# Values estimated by a neural network for known or invented materials (not calculations)

When Li3Zn4Ge2Bi3 (P4/nmm) is calculated with ML-r²SCAN, the predicted energy band gap is 0.00 eV.